Ba2CaS3 (space group P-3m1, no. 164), Se incorporated on the S sublattice (Se_S) / ML-r2SCAN+rVV10 with HSE06 band edges (remark: further charges may be stable) / donor ionization energy (+1/0) 2.9 eV
ε-indium sulfide, Ti incorporated on the In sublattice (Ti_In) / ML-DD-RSH-CAM (remark: further charges may be stable) / donor ionization energy (+1/0) 0.3 eV
Ba2Si3O8 (dibarium trisilicate) (space group P21/c, no. 14), As incorporated on the Si sublattice (As_Si) / ML-r2SCAN with HSE06 band edges (remark: further charges may be stable) / donor ionization energy (+1/0) 2.7 eV
Na2MgH4 (space group I4/mmm, no. 139), Mn incorporated on the Mg sublattice (Mn_Mg) / ML-r2SCAN with HSE06 band edges (remark: further charges may be stable) / donor ionization energy (+1/0) 3.0 eV